All results below come from a machine-learned surrogate that estimates what the named method would give; none is a calculation or measurement. Some random noise has been added.

Going by ML-HSE, the binding energy of the added interstitial for H at an interstitial site held at the dopant-decorated vacancy TeV in germanium (remark: all defects neutral) should be 2.1 eV.
According to ML-r²SCAN+rVV10, the relaxed work of adhesion for Sn(100) deposited over 1.2e15 atoms/cm² of N on ZnAl2O4(001) (remark: this method failed a lab check: a work of adhesion's change between two substrates) equals 0.35 J/m2.
At the ML-r²SCAN level, the dopant segregation energy for Sn at a site normally held by Si at the interface that Si(110) forms with Pt (fcc) (remark: an idealized interface) is -0.8 eV.
The table lists the ML-r²SCAN interfacial segregation energy for an extra Ag atom between lattice sites at the boundary between Si(001) and a film of amorphous Sc0.8Y0.2O1.5 (remark: an idealized interface; a learned potential made the glass) as about -1.3 eV.
The best-site segregation energy (interface minus semiconductor interior) for the Mg_Ge substitutional defect where Hf meets Ge(001) (remark: an idealized interface), according to ML-r²SCAN, is -2.93 eV.
Modelling the AgMg(110)/N-terminated Ta2N(11-21) stack with an amount of Cl equivalent to 3/4 ML between the layers (remark: this method has passed no lab check, and failed one on pairs that react) with ML-r²SCAN+rVV10, one finds that the relaxed film-substrate work of separation is about 0.7 J/m2.
For Be on the Si sublattice located at the Si(001)/Y2Au boundary (remark: an idealized interface), we find the ML-r²SCAN dopant segregation energy (best interface site relative to the semiconductor interior, negative if the interface is preferred) to be -1.7 eV.
Within ML-r²SCAN+rVV10, the relaxed work of separation for the NiAl(110)/Ni2Si(210) stack with B at 1/4 monolayer coverage between the layers (remark: this method has passed no lab check, and failed one on pairs that react) comes to 3.5 J/m2.
ML-r²SCAN | the Ru(0001)/Si-terminated La2SiO5(010) stack with O at 0.80 monolayer coverage between the layers (remark: not checked against measurements) | relaxed film-substrate work of separation | 0.41 J/m2
The binding energy (positive if they attract) (between neutral defects) that ML-HSE assigns to a nearest-neighbor Fe_i–Br_Ge pair in diamond-cubic Ge is 2.2 eV.
According to ML-HSE, the E_bind (neutral pair from neutral constituents, energy cost of separating the pair) for Ta on Si's site next to interstitial N in diamond cubic Si (Fd-3m) equals 2.73 eV.
ML-r²SCAN puts the dopant segregation energy (positive if the dopant prefers the semiconductor interior to every interface site) for interstitial Al sitting between the YGa (relaxed from COD 2310244) film and the Ge(001) surface (remark: an idealized interface) at -3.27 eV.
